Crystal; Method; Remark; Electron barrier [eV]
monolayer WS2 on a Mg (0001) electrode; ML-r2SCAN+rVV10 with HSE06 band edges; this method failed a lab check; 0.45
monolayer antimonene on a Zr (10-10) electrode; ML-r2SCAN+rVV10 with HSE06 band edges; this method failed a lab check; 1.25
monolayer GaTe on Ta(110); ML-r2SCAN+rVV10 with HSE06 band edges; this method failed a lab check; 0.71
monolayer WS2 on a ZrSiTe electrode; ML-r2SCAN+rVV10 with HSE06 band edges; this method failed a lab check; 1.14
monolayer MoTe2 on Rh(111); ML-r2SCAN+rVV10 with HSE06 band edges; this method failed a lab check; 0.81
monolayer ZrS3 on PdBi2; ML-r2SCAN+rVV10 with HSE06 band edges; this method failed a lab check; 0.06
monolayer arsenene on a ZrN (100) electrode; ML-r2SCAN+rVV10 with HSE06 band edges; this method failed a lab check; 0.31
monolayer MoSSe (S side down) on TiSe2; ML-r2SCAN+rVV10 with HSE06 band edges; this method failed a lab check; 1.03
monolayer h-BN on Re(10-10); ML-r2SCAN+rVV10 with HSE06 band edges; this method failed a lab check; 2.43
monolayer phosphorene on a Ru (0001) electrode; ML-r2SCAN+rVV10 with HSE06 band edges; this method failed a lab check; 0.51
monolayer PtS2 on ZrN(100); ML-r2SCAN+rVV10 with HSE06 band edges; this method failed a lab check; 0.90
monolayer MoSSe (S side down) on a NbSe2 electrode; ML-r2SCAN+rVV10 with HSE06 band edges; this method failed a lab check; 1.18
monolayer MoSe2 on a Pd (111) electrode; ML-r2SCAN+rVV10 with HSE06 band edges; this method failed a lab check; 1.01
monolayer PbI2 on a RhTe2 electrode; ML-r2SCAN+rVV10 with HSE06 band edges; this method failed a lab check; 0.78
monolayer InSe on a TiTe2 electrode; ML-r2SCAN+rVV10 with HSE06 band edges; this method failed a lab check; 0.92
monolayer SnS on a Ru (11-20) electrode; ML-r2SCAN+rVV10 with HSE06 band edges; this method failed a lab check; 0.65